Compound	Symmetry	Method	Remark	Result
triclinic C13H8ClF2NO	P-1	ML-r2SCAN+rVV10	-	estimated E_gap 2.93 eV
orthorhombic YF3	Pnma	ML-r2SCAN	-	valence-band hole effective mass 6.4 m0
orthorhombic Cs3AsO3	Pccm	ML-r2SCAN+rVV10	-	modulus of elasticity in shear 9.7 GPa
In0.125Al0.875As0.0625P0.9375–InxAl1−xP (x = 0.6875) heterointerface, strained to Ge (001)	-	ML-HSE06+SOC	this method failed a lab check	valence band step from the second layer to the first layer -0.21 eV
Sr2Au2Zn	C2/m	ML-r2SCAN	-	modulus of elasticity in shear 16.1 GPa
cubic BaF2(110) on cubic CuCl(110)	-	ML-r2SCAN+rVV10	this method failed a lab check	work of separation (WoS) 0.43 J m⁻²
rhombohedral Co3Ca2O8	R-3m	ML-r2SCAN	-	estimated E_gap 0.24 eV
KTaO3–Ba0.5Sr0.5Zr0.25Ti0.75O3 heterointerface, strained to KTaO3 (001)	-	an ML model of a dielectric-dependent hybrid+SOC	this method failed a lab check	conduction band step from the first layer to the second layer -0.04 eV